Formula; Symmetry; System; Functional; Remark; ε(0/−1) − Ev [eV]
orthorhombic Al1 N2 Y1; Pmc2₁, No. 26; aluminum on the nitrogen site (Al_N); ML-HSE06 hybrid DFT; further charges may be stable; 2.48